Rough figures, taken from calculations and perturbed at random.

The approximate r2SCAN functional places the valence band offset of In0.5Ga0.5As with respect to InP for the interface between In0.5Ga0.5As and the InP(001) substrate at 0.27 eV.
If approximate r2SCAN is used for Se on As's site next to Te on As's site in zinc-blende GaAs (F-43m) (remark: the host may rearrange around Se_As–Te_As(0); at or just beyond a band edge in HSE06), the resulting (2+/0) thermodynamic transition level above the valence band edge is about 0.93 eV.
Next is a vertical W0.5Mo0.5S2/GeI2 heterostructure of monolayers, where approximate r2SCAN+rVV10 with HSE06 band edges puts the conduction band offset of Mo0.5W0.5S2 with respect to GeI2 at -0.37 eV.
For a C–H defect pair (C_O–H_i) in HfO2 (Pca2_1, no. 29), the metastable (4+/3+) thermodynamic transition level below the conduction band edge expected from approximate HSE06 is about 5.19 eV.
The approximate HSE06 result for the association energy (energy released on pairing) for neutral defects of a Fe–Li defect pair (Fe_Ga–Li_i) in monoclinic Ga2O3 is 1.39 eV.
Modelling a Si–Si defect pair (Si_Hf–Si_Hf) in HfSiO4 (I4_1/amd, no. 141) with approximate PBE0, one finds that the (0/2-) thermodynamic transition level above the valence band edge is 4.65 eV.
We report the approximate dielectric-dependent hybrid+SOC conduction band offset of PbSnO3 with respect to PbHfO3 for the PbHfO3/PbSnO3 interface on PbHfO3(001) (remark: this method failed a lab check: barrier for electrons) as -0.71 eV.
For the p-type barrier height of 1L ZrNCl supported on Sc (0001) (remark: the sheet didn't stay whole; this method failed a lab check: a barrier's change between two contacts, against spectra), approximate r2SCAN+rVV10 with HSE06 band edges yields about 2.93 eV.
Q: What is the approximate r2SCAN+rVV10 with HSE06 band edges valence band offset of BiOBr with respect to LaOBr for a vertical LaOBr/BiOBr heterostructure of monolayers (remark: this method failed a lab check: barrier for holes)? A: -0.6 eV.
For the Sn-for-Si substitution in layer 1 of a-Co0.50Si0.50/Si interface sample 1 (site 2, NN: 3 Co + 4 Si), the n-SBH change at the approximate r2SCAN (VASP, unrelaxed, spin orbit: False) level of theory is 0.01 eV.
The association energy (energy released on pairing) for Fermi energy at the conduction band edge that approximate HSE06 assigns to a N–H defect pair (N_O–H_i) in ferroelectric orthorhombic HfO2 is about 0.34 eV.
The predicted association energy (energy released on pairing) for (C_Si-S_O)^{+} from C_Si^{0} + S_O^{+} for C on Si's site next to S on O's site in alpha-quartz SiO2 (P3221) (remark: C_Si–S_O can rearrange into a lower defect), using approximate PBE0, is 0.91 eV.
This section concerns the AgNb0.25Ta0.75O3/Sr0.5Ca0.5Hf0.25Sn0.75O3 interface on SrTiO3(001) (remark: this method failed a lab check: barrier for electrons), whose conduction band offset of Sr0.5Ca0.5Hf0.25Sn0.75O3 with respect to AgTa0.75Nb0.25O3 in approximate dielectric-dependent hybrid+SOC is about 1.6 eV.
For hexagonal TlInS2 (0001) covered by TiO2 (110) [P4_2/mnm], approximate r2SCAN+rVV10 with HSE06 band edges gives the conduction band offset of TiO2 with respect to TlInS2 as -0.27 eV.
When tetragonal CoGa3 (001) deposited on tetragonal AcOCl (001) (remark: this method failed a lab check: work of separation) is treated with approximate r2SCAN+rVV10, the work of separation W_sep is about 0.18 J/m².
Estimated association energy (energy released on pairing) for Fermi energy at the valence band edge for a Cd–P defect pair (Cd_In–P_In) in cubic InP (F-43m, no. 216) (approximate HSE06): about 0.93 eV.
For a system consisting of Br hopping between interstitial positions in bulk 2H-WSe2 (charge state +1), the approximate HSE06 migration barrier in the (0 0 1) plane is about 0.51 eV.
Evaluating the energy of segregation to the interface from within In0.5Al0.5As for Zn replacing Al, Ga or In at the interface of In0.5Al0.5As grown on (001) In0.5Ga0.5As (0.72×10¹⁴ per cm²) with approximate r2SCAN gives about -0.19 eV.
